Surrogate-model predictions

formula  theory  remark  work of separation [J/m²]
NbP(001)/AgInSe₂(110) interface  estimated r2SCAN+rVV10  this method failed a lab check: work of separation  2.42
SnSe(100) [Pnma]/Te₂O₅(100) interface  estimated r2SCAN+rVV10  -  1.09
Ag₂F(011̄1)/Zn(0001) interface  estimated r2SCAN+rVV10  -  1.18
trigonal GeO₂(101̄1)/Ca₂SiO₄(100) interface  estimated r2SCAN+rVV10  -  1.19